Properties predicted by machine learning for real and hypothetical materials (not simulated directly)

When In0.1875Ga0.8125P/Al0.5Ga0.5P on GaSb(001) is calculated with ML-HSE06 + spin-orbit coupling (remark: this method failed a lab check), the electron barrier from the first layer into the second is -0.02 eV.
We ran ML-HSE06 + spin-orbit coupling on the junction between In0.4375Al0.125Ga0.4375As and InAs on a (110) InP substrate (remark: this method failed a lab check) and found that its electron barrier from the first layer into the second is -0.22 eV.
When Al0.875Ga0.125As0.5Sb0.5/AlAs on InAs0.6875Sb0.3125(110) is calculated with ML-HSE06 + spin-orbit coupling (remark: this method failed a lab check), the electron barrier from the first layer into the second is -0.35 eV.
We ran ML-HSE06 + spin-orbit coupling on the junction between InAlAs (81.25% In) and GaAsSb (68.75% Sb) on a (001) InP substrate (remark: this method failed a lab check) and found that its electron barrier from the first layer into the second is 0.49 eV.
When the junction between InAlP (68.75% In) and Al0.75Ga0.25As0.75P0.25 on a (001) InP substrate is calculated with ML-HSE06 + spin-orbit coupling (remark: this method failed a lab check), the electron barrier from the first layer into the second is -0.14 eV.
When the junction between InAs0.625P0.1875Sb0.1875 and GaSb on a (001) AlSb substrate is calculated with ML-HSE06 + spin-orbit coupling (remark: this method failed a lab check), the electron barrier from the first layer into the second is 0.71 eV.
We ran ML-HSE06 + spin-orbit coupling on the junction between In0.6875Ga0.3125As0.625Sb0.375 and In0.4375Al0.1875Ga0.375As on a (001) InAs substrate (remark: this method failed a lab check) and found that its electron barrier from the first layer into the second is 0.08 eV.
When the junction between Al0.125Ga0.875As0.875Sb0.125 and Al0.875Ga0.125As0.6875Sb0.3125 on a (110) InP substrate is calculated with ML-HSE06 + spin-orbit coupling (remark: this method failed a lab check), the electron barrier from the first layer into the second is 0.69 eV.
We ran ML-HSE06 + spin-orbit coupling on the junction between MgS0.4375Se0.5Te0.0625 and AlAsSb (87.5% Sb) on a (001) GaP0.3125Sb0.6875 substrate (remark: this method failed a lab check) and found that its electron barrier from the first layer into the second is 0.09 eV.
When GaAs0.0625Sb0.9375/AlAs0.4375Sb0.5625 on InP(001) is calculated with ML-HSE06 + spin-orbit coupling (remark: this method failed a lab check), the electron barrier from the first layer into the second is 0.01 eV.
When the junction between GaAsSb (50% Sb) and AlPSb (12.5% Sb) on a (001) GaAs substrate is calculated with ML-HSE06 + spin-orbit coupling (remark: this method failed a lab check), the electron barrier from the first layer into the second is -0.46 eV.
When the junction between Hg0.25Mg0.75Se0.6875Te0.3125 and In0.3125Al0.6875As0.875Sb0.125 on a (001) InP substrate is calculated with ML-HSE06 + spin-orbit coupling (remark: this method failed a lab check), the electron barrier from the first layer into the second is 0.38 eV.
We ran ML-HSE06 + spin-orbit coupling on AlAs0.9375P0.0625/Si0.125Ge0.75Sn0.125 on GaAs(001) (remark: this method failed a lab check) and found that its electron barrier from the first layer into the second is 0.00 eV.
When Zn0.0625Cd0.9375Te/Hg0.125Cd0.8125Mg0.0625Se on ZnTe(110) is calculated with ML-HSE06 + spin-orbit coupling (remark: this method failed a lab check), the electron barrier from the first layer into the second is -0.92 eV.
When Al0.625Ga0.375As/In0.25Al0.75As0.5Sb0.5 on Si0.63Ge0.37(110) is calculated with ML-HSE06 + spin-orbit coupling (remark: this method failed a lab check), the electron barrier from the first layer into the second is -0.35 eV.
When Ge/Al0.25Ga0.75As0.5Sb0.5 on GaP0.625Sb0.375(001) is calculated with ML-HSE06 + spin-orbit coupling (remark: this method failed a lab check), the electron barrier from the first layer into the second is 0.35 eV.
We ran ML-HSE06 + spin-orbit coupling on the junction between AlGaN (87.5% Al) and In0.125Al0.5Ga0.375N on a (10−10) Al0.3125Ga0.6875N substrate (remark: this method failed a lab check) and found that its electron barrier from the first layer into the second is -0.87 eV.
We ran ML-HSE06 + spin-orbit coupling on Ge/Si0.78125Ge0.21875 on Si(110) (remark: this method failed a lab check) and found that its electron barrier from the first layer into the second is -0.09 eV.
We ran ML-HSE06 + spin-orbit coupling on the junction between AlGaN (56.25% Al) and In0.125Al0.5Ga0.375N on a (0001) GaN substrate (remark: this method failed a lab check) and found that its electron barrier from the first layer into the second is -0.49 eV.
When the junction between GaAs and CdMgSe (12.5% Cd) on a (001) GaSb substrate is calculated with ML-HSE06 + spin-orbit coupling (remark: this method failed a lab check), the electron barrier from the first layer into the second is 0.89 eV.
When In0.6875Ga0.3125As/In0.5Al0.4375Ga0.0625As on In0.25Al0.75As(001) is calculated with ML-HSE06 + spin-orbit coupling (remark: this method failed a lab check), the electron barrier from the first layer into the second is 0.55 eV.
We ran ML-HSE06 + spin-orbit coupling on the junction between AlAsP (12.5% P) and AlAs on a (001) AlAs0.625Sb0.375 substrate (remark: this method failed a lab check) and found that its electron barrier from the first layer into the second is 0.07 eV.
When the junction between CdS and In0.5Ga0.5As0.0625P0.9375 on a (001) GaAs substrate is calculated with ML-HSE06 + spin-orbit coupling (remark: this method failed a lab check), the electron barrier from the first layer into the second is 0.68 eV.
When the junction between SiGe (62.5% Ge) and Si0.1875Ge0.71875Sn0.09375 on a (110) Ge substrate is calculated with ML-HSE06 + spin-orbit coupling (remark: this method failed a lab check), the electron barrier from the first layer into the second is 0.02 eV.
When MgS0.4375Se0.3125Te0.25/In0.8125Al0.1875As0.3125P0.6875 on InP(110) is calculated with ML-HSE06 + spin-orbit coupling (remark: this method failed a lab check), the electron barrier from the first layer into the second is -0.70 eV.
When the junction between In0.6875Al0.3125As0.6875Sb0.3125 and Cd0.375Mg0.625S0.375Te0.625 on a (001) CdTe substrate is calculated with ML-HSE06 + spin-orbit coupling (remark: this method failed a lab check), the electron barrier from the first layer into the second is 0.81 eV.
We ran ML-HSE06 + spin-orbit coupling on In0.9375Ga0.0625As/In0.6875Al0.3125P on InP(001) (remark: this method failed a lab check) and found that its electron barrier from the first layer into the second is 0.89 eV.
We ran ML-HSE06 + spin-orbit coupling on the junction between ZnMgS (43.75% Zn) and ZnS0.6875Se0.25Te0.0625 on a (001) GaAs substrate (remark: this method failed a lab check) and found that its electron barrier from the first layer into the second is -0.28 eV.
We ran ML-HSE06 + spin-orbit coupling on the junction between In0.8125Ga0.1875As0.875Sb0.125 and GaAsSb (93.75% Sb) on a (110) GaAs substrate (remark: this method failed a lab check) and found that its electron barrier from the first layer into the second is 0.55 eV.
When the junction between Si0.1875Ge0.78125Sn0.03125 and GaAs0.0625P0.75Sb0.1875 on a (001) GaAs substrate is calculated with ML-HSE06 + spin-orbit coupling (remark: this method failed a lab check), the electron barrier from the first layer into the second is 0.13 eV.
We ran ML-HSE06 + spin-orbit coupling on the junction between GaAsP (12.5% P) and Al0.8125Ga0.1875As0.375P0.625 on a (001) GaAs0.875P0.125 substrate (remark: this method failed a lab check) and found that its electron barrier from the first layer into the second is -0.20 eV.
When the junction between In0.3125Ga0.6875As0.25Sb0.75 and In0.5Al0.5As0.25P0.75 on a (001) Al0.1875Ga0.8125Sb substrate is calculated with ML-HSE06 + spin-orbit coupling (remark: this method failed a lab check), the electron barrier from the first layer into the second is 0.27 eV.